| compound | symmetry | case | theory | remark | result |
|---|---|---|---|---|---|
| crystalline CrNb on amorphous HfSiO4 | - | - | ML-r²SCAN | a learned potential made the glass; this method failed a lab check | Φ_m,eff 4.1 eV |
| CaGeSe2 | P21/m, #11 | at T = 300 K | ML-r2SCAN+rVV10 | - | lattice thermal conductivity κ_pure of isotopically pure material 2.5 W m-1 K-1 |
| Sb4As4O11Se(001) | P-1, #2 | - | ML-r2SCAN+D4 | - | surface energy 0.1 J/m² |
| Cu2TiO4 | C2/m | Cl on O's site | ML-r2SCAN with HSE06 band edges | further charges may be stable | ε(1+/0) − E_v 2.2 eV |
| amorphous Si64Y23Mg13 oxynitride with 31% N | - | - | ML-r²SCAN | a learned potential made the glass | zero-frequency dielectric constant 10 |
| EuPSe3 | P21/c, #14 | - | ML-r²SCAN | - | clamped-ion permittivity ε_∞ computed with the r2SCAN functional 7.0 |
| GaSn4 | Ccce, #68 | neutral V_Ga defect, gallium chemical potential at its upper limit | ML-r²SCAN | - | formation enthalpy 0.4 eV |
| CeO2(111) (Fm-3m)/Mg2Si(111) (Fm-3m) | - | - | ML-r2SCAN+rVV10 with HSE06 band edges | - | VBM of CeO2 relative to Mg2Si -2.7 eV |
| YCu2SnSb | P4/nmm, #129 | - | ML-r²SCAN | - | estimated VBM–CBM gap 0.0 eV |
| C8H15ClN2O | P-1, #2 | - | ML-r2SCAN+rVV10 | - | electron effective mass 6 mₑ |
| Mg2Ge(111) (Fm-3m) on top of Re(0001) (P63/mmc) | - | - | ML-r2SCAN+rVV10 | this method failed a lab check | ideal work of separation 2.2 J/m² |
| Ca10HfGa6Ge9Bi2O42 | P-1, #2 | - | ML-r²SCAN | - | hole effective mass m_h* 5 mₑ |